Surrogate-model predictions

Within ML-estimated HSE06, one N atom in place of a host O atom with the Fe_i defect as its nearest neighbour in bixbyite Y2O3 (remark: shallow levels aren't counted) is found to have a location of ε(0/-1) above the valence band edge of 4.24 eV.

Within ML-estimated HSE06, an interstitial Cu atom immediately neighbouring substitutional Lu on the Hf site in ferroelectric orthorhombic HfO2 (remark: shallow levels aren't counted) is found to have a E(+1/0) − E_VBM of 2.49 eV.

The nearest-neighbour pair of a single Cl interstitial and the Be-on-Si substitution in 4H-SiC was studied in ML-predicted HSE06, where its binding energy with the Fermi level at mid-gap equals 2.57 eV.

Lu occupying one Ge site with the Li-on-Ge substitution as its nearest neighbour in rutile GeO2 was studied in ML-HSE06, where its equilibrium binding energy at the valence band's top equals 1.73 eV.

Within ML-HSE06, a complex of lithium on the gallium site and an extra, interstitial chromium atom in β-Ga2O3 is found to have a binding energy (positive if they attract) (Li_Ga(-2) + Cr_i(+2) → Li_Ga–Cr_i(0)) of 2.75 eV.

Substitutional C on the N site directly beside interstitial Co in c-BN was studied in ML-predicted HSE06 (remark: shallow levels aren't counted), where its 0/-1 thermodynamic level (from VBM) equals 5.7 eV.

A H_i interstitial beside a Fe_Al substitution in α-Al2O3 [R-3c] was studied in ML-HSE06 (remark: shallow levels aren't counted), where its 0/-2 level, VBM-referenced equals 5.92 eV.

Substitutional Li on the Al sublattice next to a Mn atom occupying an Al site in wurtzite AlN [P63mc] was studied in estimated HSE06, where its defect-pair binding energy for Li_Al(0) + Mn_Al(+1) → Li_Al–Mn_Al(+1) equals 1.03 eV.